compound, method, remark, formation energy [eV/atom]
AlGeSbTeS glass (atomic ratio Al:Ge:Sb:Te:S = 11:23:10:30:26), ML-r²SCAN+D3, a learned potential made the glass, -0.26